Predictions of a model fitted to DFT for materials that may not exist.

When C12H6F6N2O (Pnma) is calculated with ML-r2SCAN+rVV10, the electron effective mass m* is 5.5 m_0.